{"formula": "Ti5CN4(112) surface", "sg": "#71", "xc": "ML-r²SCAN", "surface energy [J/m^2]": 1.69}
{"formula": "Cu(AsO3)2(10-11) surface", "sg": "#148", "xc": "ML-r2SCAN+U+rVV10", "surface energy [J/m^2]": 0.94}
{"formula": "Sc3Au5(010) surface", "sg": "#65", "xc": "ML-r²SCAN", "surface energy [J/m^2]": 1.26}
{"formula": "AgAu5Zn(103) surface", "sg": "#123", "xc": "ML-GGA-PBEsol", "surface energy [J/m^2]": 1.02}
{"formula": "Tb2Ti3Cu2AgIn3(11-20) surface", "sg": "#156", "xc": "ML-r²SCAN", "surface energy [J/m^2]": 1.49}
{"formula": "Y2RhAg(111) surface", "sg": "#123", "xc": "ML-r²SCAN", "surface energy [J/m^2]": 1.11}
{"formula": "Mg4Ag3Au(01-12) surface", "sg": "#166", "xc": "ML-r²SCAN", "surface energy [J/m^2]": 1.03}
{"formula": "Pb2MoO4(101) surface", "sg": "#139", "xc": "ML-GGA-PBEsol", "surface energy [J/m^2]": 0.49}